Rough figures, taken from calculations and perturbed at random

crystal; space group; case; method; remark; result
Ge1 O2; P3_121; interstitial C diffusion, α-quartz, charge state 0; approximate DFT (r2SCAN); -; migration barrier (along [0 0 1]) 3.02 eV
ordered Hf0.5Zr0.5O2; Pc; pair made of Ti replacing Hf and Y replacing Hf, ordered arrangement of the alloy atoms; approximate hybrid DFT (HSE06); -; binding energy (positive if they attract) (Fermi level at mid-gap) 0.21 eV
cubic GaAs; -; pair made of Be replacing Ga and O replacing As; approximate hybrid DFT (HSE06); the host may rearrange around Be_Ga–O_As(-2); transition level above valence band (0/-2) 1.5 eV
monoclinic HfO2; -; pair made of Ca replacing Hf and the H interstitial; approximate hybrid DFT (HSE06); the host may rearrange around Ca_Hf–H_i(+1); transition level above valence band (+1/-1) 0.92 eV
alpha-quartz SiO2; P3_221; pair made of C replacing O and an O monovacancy; approximate hybrid DFT (HSE06); "C_O–v_O(+2) has rearranged away from the named sites; the host may rearrange around C_O–v_O(+2); a lower state of C_O–v_O(+2) may be missing; C_O–v_O(+2) may not be converged; C_O–v_O(+1) has rearranged away from the named sites"; transition level above valence band (+2/+1) 1.38 eV
m-ZrO2; -; pair made of C replacing O and Nb replacing Zr; approximate hybrid DFT (HSE06); -; transition level above valence band (-1/-2) 4.84 eV
α-Al2O3; R-3c; Ge on Al's site next to La on Al's site; approximate hybrid DFT (HSE06); "some electrons of Ge_Al–La_Al(-3) may be the host's own; some electrons of Ge_Al(-3) may be the host's own"; binding energy (positive if they attract) (Ge_Al(-3) + La_Al(0) → Ge_Al–La_Al(-3)) 0.5 eV
Ga1 N1; P6_3mc; interstitial Sb diffusion, wurtzite, charge state +3; approximate hybrid DFT (HSE06); In r2SCAN another form that isn't compact lies up to 0.1 eV below the one that the barrier counts from; migration barrier (within the (0 0 1) plane) 1.36 eV
monoclinic Ga2O3; -; pair made of Ca replacing Ga and Zn replacing Ga; approximate hybrid DFT (HSE06); -; transition level above valence band (0/-1) 1.11 eV